Every entry in this file is a machine-learned estimate of what the listed functional would return, not a calculated or measured result. Some random noise has been added.

In this work, the pair binding strength (energy by which the neutral pair lies below its separate neutral constituents) for an interstitial Ru atom and a vacant O site in adjacent positions in the ZrO2 lattice at the surrogate HSE06 level is 2.14 eV.
The table lists the surrogate HSE06 neutral complex binding energy for substitutional Mo on the Ge site immediately neighbouring N on the Ge sublattice in germanium as 2.0 eV.
Within surrogate HSE06, the neutral-state binding energy for one vanadium atom in an interstitial position in the first coordination shell of substitutional C in Si (Fd-3m) comes to 0.1 eV.
Modelling Sn(100) bonded to Ni2Si(210) (Co2Si structure) with 6.4 atoms/nm² of H in between (remark: not checked against measurements) with surrogate r2SCAN, one finds that the interfacial work of separation is 0.7 J/m².
We report the surrogate HSE06 binding energy (drop in energy from two distant neutral defects to one neutral pair) for the first-neighbour pair formed by one vanadium atom in an interstitial position and Pt at an interstitial site in GeO2 (P3121) as about 2.0 eV.
Surrogate HSE06 complex binding energy (sum of the two neutral formation energies minus that of the neutral pair) for one Zn atom in an interstitial position paired with the Y-on-Ge substitution at nearest-neighbour distance in quartz-type GeO2: about 5.25 eV.
The table lists the surrogate r2SCAN relaxed work of adhesion for Ag(111)/TaN-ended Ta2N(11-21) (ε-Fe2N structure) with H at 5.9 atoms per nm² between film and substrate (remark: not checked against measurements) as 1.7 J/m2.
With the surrogate HSE06 functional, the interstitial detachment energy (cost of moving the added interstitial far from the cluster, all species neutral) for Si (Fd-3m) containing one Li atom in an interstitial position attached to a cluster of one C substituted next to a vacancy works out to 2.5 eV.
For the Cd(0001)/β-YF3-type YF3(010) interface with Zr at a coverage of 0.45 ML (remark: not checked against measurements), surrogate r2SCAN gives the relaxed separation work (lower of the values for leaving the impurity on the film or on the substrate) as 0.69 J/m².
The surrogate r2SCAN data give the segregation energy (best interface site versus semiconductor bulk, negative values favour pile-up) for an extra Ag atom between lattice sites in the interfacial region of amorphous Zr0.9Y0.1O1.95/Si(001) (remark: an idealized interface; a learned potential made the glass) as -1.08 eV.
